Predictions of a model fitted to DFT for materials that may not exist (not calculations).

cubic TaNiLaSrO6 (space group F-43m, cubic) was studied in ML-HSE06, on the structure from r2SCAN+U, where its optical permittivity ε_opt equals 4.36.

cubic NiCa16S15 (space group Im-3m, cubic) was studied in ML-hybrid DFT (HSE06), where its optical permittivity ε_opt equals 4.80.

Within ML-DFT (r2SCAN), cubic ordered Mg0.5Cd0.5Cr2Se4 (space group F-43m, cubic) is found to have an electronic dielectric permittivity εel (r2SCAN meta-GGA) of 9.1.

Within ML-DFT (r2SCAN), rhombohedral Ta2Al2BeO9 (space group R-3c, rhombohedral) is found to have an electronic dielectric permittivity εel (r2SCAN meta-GGA) of 4.28.

monoclinic AlAgSi2O6 (space group C2/c, monoclinic) was studied in ML-hybrid DFT (HSE06), where its optical permittivity ε_opt equals 2.65.

monoclinic SiAsS3 (space group C2/m, monoclinic) was studied in ML-hybrid DFT (HSE06), where its optical permittivity ε_opt equals 6.29.

tetragonal Ga2BeSiAs4 (space group I-42m, tetragonal) was studied in ML-DFT (r2SCAN), where its electronic dielectric permittivity εel (r2SCAN meta-GGA) equals 10.5.

Within ML-hybrid DFT (HSE06), Nd2ZnSnO6 (space group P21/c) is found to have an optical permittivity ε_opt of 4.13.

Within ML-r2SCAN and r2SCAN+rVV10, tetragonal Sn2HgSrP4 (space group I-4, tetragonal) is found to have an optical permittivity ε_opt of 11.3.

Within ML-DFT (r2SCAN), Mo7CS16 (space group Cm) is found to have an electronic dielectric permittivity εel (r2SCAN meta-GGA) of 10.9.

monoclinic MoCrO5P (space group P21/c, monoclinic) was studied in ML-hybrid DFT (HSE06), where its optical permittivity ε_opt equals 4.00.

GdYGaAlO6 (space group I41/a) was studied in ML-hybrid DFT (HSE06), where its optical permittivity ε_opt equals 3.80.

rhombohedral zinc germanate was studied in ML-hybrid DFT (HSE06), where its optical permittivity ε_opt equals 3.09.

LuAg2ScTe2S2 (space group P21/c) was studied in ML-r2SCANh, where its optical permittivity ε_opt equals 8.5.

triclinic Bi6Nb12SO40 (space group P1, triclinic) was studied in ML-DFT (r2SCAN), where its electronic dielectric permittivity εel (r2SCAN meta-GGA) equals 5.55.

triclinic C10H16O5 (space group P1, triclinic) was studied in ML-DFT (r2SCAN), where its optical permittivity ε_opt equals 2.36.

Within ML-DFT (r2SCAN), monoclinic GaBa2F7 (space group P21/c, monoclinic) is found to have an optical permittivity ε_opt of 2.37.

Within ML-hybrid DFT (HSE06), triclinic Al(C4O4)(OH)·3H2O (space group P-1, triclinic) is found to have an optical permittivity ε_opt of 2.41.

Within ML-DFT (r2SCAN), tetragonal manganese dioxide (MnO2) (space group P42/m, tetragonal) is found to have an electronic dielectric permittivity εel (r2SCAN meta-GGA) of 6.34.

monoclinic silver yttrium molybdate (YAgMo2O8) (space group P21, monoclinic) was studied in ML-DFT (r2SCAN), where its optical permittivity ε_opt equals 4.58.

cubic strontium pyroantimonate (Sr2Sb2O7) (space group Fd-3m, cubic) was studied in ML-hybrid DFT (HSE06), where its optical permittivity ε_opt equals 3.78.

MnZrTeO6 (space group P21212) was studied in ML-HSE06, on the structure from r2SCAN+U+rVV10, where its optical permittivity ε_opt equals 3.96.

Within ML-DFT (r2SCAN), orthorhombic thallium formate (TlHCO2) (space group Pnna, orthorhombic) is found to have an electronic dielectric permittivity εel (r2SCAN meta-GGA) of 3.43.

orthorhombic InAcLi2O4 (space group Ama2, orthorhombic) was studied in ML-DFT (r2SCAN), where its electronic dielectric permittivity εel (r2SCAN meta-GGA) equals 3.84.